Machine-learning estimates, not calculations

* P63/mcm Zr5Si3(10-10) on Fm-3m Co(110): ML-predicted r2SCAN+rVV10 separation work 4.23 J m-2
* cubic NbC(100)/fcc Ag(110) stack: ML-predicted r2SCAN+rVV10 separation work 1.57 J m-2
* cubic CoAl(100)/pyrochlore Ca2Ta2O7(100) stack: ML-predicted r2SCAN+rVV10 (remark: this method failed a lab check: work of separation) separation work 1.37 J m-2
* hexagonal Tm(10-10)/monoclinic MoO2(10-1) stack: ML-predicted r2SCAN+rVV10 separation work 4.04 J m-2
* Fm-3m Pd(111) on Pm-3m LaCd(111): ML-predicted r2SCAN+rVV10 separation work 3.71 J m-2
* orthorhombic HfTe5(010)/rhombohedral NaTmS2(0001) stack: ML-predicted r2SCAN+rVV10 (remark: this method failed a lab check: work of separation) separation work 0.38 J m-2
* I4/mcm V5Si3(110) on I4/m Ta4N5(001): ML-predicted r2SCAN+rVV10 separation work 3.34 J m-2
* trigonal Co2AlSi2(0001)/cubic NiAl(111) stack: ML-predicted r2SCAN+rVV10 separation work 4.64 J m-2
* cubic Ir(100)/hexagonal MnAs(10-10) stack: ML-predicted r2SCAN+rVV10 separation work 3.58 J m-2
* trigonal Ni2In3(0001)/Mn5Si3-type Y5Si3(0001) stack: ML-predicted r2SCAN+rVV10 separation work 2.22 J m-2
* monoclinic CaGa4O7(100)/orthorhombic GeSe(100) stack: ML-predicted r2SCAN+rVV10 separation work 0.85 J m-2
* ε-TaN-type TaN(11−20) with a La(111) overlayer: ML-predicted r2SCAN+rVV10 (remark: this method has passed no lab check, and failed one on pairs that react) ideal work of separation (W_sep) 2.84 J m-2
* hexagonal SrPd5(0001)/L12 VRh3(100) stack: ML-predicted r2SCAN+rVV10 separation work 5.01 J m-2
* β′-TaRu(101)/cubic TiIr3(110) stack: ML-predicted r2SCAN+rVV10 separation work 5.63 J m-2
* tetragonal FeNi(101)/cubic KCl(100) stack: ML-predicted r2SCAN+rVV10 (remark: this method failed a lab check: work of separation) separation work 0.47 J m-2
* C2/c Cu6Sn5(110) on R32 Ni3Se2(10-11): ML-predicted r2SCAN+rVV10 separation work 1.19 J m-2
* tetragonal ZnF2(110)/cubic Ar(100) stack: ML-predicted r2SCAN+rVV10 separation work 0.13 J m-2
* fcc Cu(100)/rhombohedral MgPdF6(0001) stack: ML-predicted r2SCAN+rVV10 (remark: this method failed a lab check: work of separation) separation work 2.75 J m-2
* MAX-phase Ti2AlN(0001)/rhombohedral B(10-11) stack: ML-predicted r2SCAN+rVV10 (remark: this method failed a lab check: work of separation) separation work 5.63 J m-2
* hexagonal Sr(10-11)/tetragonal PaAs2(001) stack: ML-predicted r2SCAN+rVV10 separation work 1.39 J m-2
* orthorhombic K2Se3(100)/cubic TiPtSn(110) stack: ML-predicted r2SCAN+rVV10 separation work 1.83 J m-2
* cubic Rb2Te(111)/rhombohedral CrCl3(0001) stack: ML-predicted r2SCAN+rVV10 separation work 0.2 J m-2
* I41/amd YSi2(001) on Fm-3m Na2Se(111): ML-predicted r2SCAN+rVV10 (remark: this method failed a lab check: work of separation) separation work 0.43 J m-2
* tetragonal TiAlN2(110) [rock salt (100)]/cubic BaF2(110) stack: ML-predicted r2SCAN+rVV10 (remark: this method failed a lab check: work of separation) separation work 0.83 J m-2